Surrogate-model predictions

Diffusion of zinc-site manganese via zinc vacancies in ZnO (zinc oxide) (3+ charge state) was studied in surrogate r2SCAN, where its migration barrier equals 1.89 eV.
Within surrogate HSE06, diffusion of sulfur-site fluorine via sulfur vacancies in ZnS (zinc sulfide) (space group F-43m) (zinc-blende, 3+ charge state) is found to have a migration barrier of 1.59 eV.
Within ML-predicted r2SCAN, migration of the hydrogen interstitial in WSe2 (tungsten diselenide) (space group P63/mmc) (bulk 2H, 1- charge state) is found to have a migration barrier of 0.87 eV.
Within ML-estimated HSE06, migration of the tungsten interstitial in LaAlO3 (lanthanum aluminate) (space group R-3c) (rhombohedral, 3+ charge state) is found to have a migration barrier of 2.16 eV.
I migration by the vacancy mechanism in GeO2 (space group P3121) (α-quartz, on O's site, paired with a vacancy of O, charge -1) was studied in ML-HSE06, where its migration barrier equals 3.98 eV.
Migration of the yttrium interstitial in Si2N2O (disilicon dinitride oxide) (space group Cmc21) (orthorhombic, 3+ charge state) was studied in ML-predicted HSE06, where its migration barrier equals 1.3 eV.
Within ML-estimated HSE06, S migration by the interstitial mechanism in ZnTe (space group F-43m) (zinc-blende, charge 0) is found to have a migration barrier of 0.64 eV.
Within ML-r2SCAN, diffusion of indium-site barium via indium vacancies in InP (indium phosphide) (4- charge state) is found to have a migration barrier of 2.17 eV.
Within estimated r2SCAN, diffusion of phosphorus-site selenium via phosphorus vacancies in GaP (gallium phosphide) (2+ charge state) is found to have a migration barrier of 2.74 eV.
Within ML-estimated r2SCAN, Te migration by the interstitial mechanism in ZnSe (space group F-43m) (zinc-blende, charge 0) is found to have a migration barrier of 0.66 eV.
Cr migration by the interstitial mechanism in BAs (space group F-43m) (zinc-blende, charge +1) was studied in ML-estimated r2SCAN, where its migration barrier equals 2.04 eV.
Within ML-r2SCAN, Al migration by the interstitial mechanism in ZrO2 (space group P21/c) (monoclinic, charge +3) is found to have a migration barrier of 2.21 eV.
Within ML-estimated HSE06, migration of the palladium interstitial in CdTe (cadmium telluride) (2+ charge state) is found to have a migration barrier of 0.68 eV.
Within estimated r2SCAN, diffusion of arsenic-site carbon via arsenic vacancies in GaAs (gallium arsenide) (neutral charge state) is found to have a migration barrier of 2.59 eV.
Diffusion of silicon-site indium via silicon vacancies in NiSi2 (nickel disilicide) (space group Fm-3m) (fluorite-type) was studied in surrogate r2SCAN, where its migration barrier equals 2.05 eV.
Si migration by the interstitial mechanism in SnO (space group P4/nmm) (tetragonal, charge +2) was studied in ML-predicted HSE06, where its migration barrier equals 1.07 eV.